Machine-learning estimates, not calculations

crystal, system, functional, "complex binding energy (EF at midgap, energy cost of separating the pair) [eV]"
monoclinic hafnia, complex of Hf-site Lu and a Hf vacancy, ML-predicted hybrid DFT (HSE06), -0.67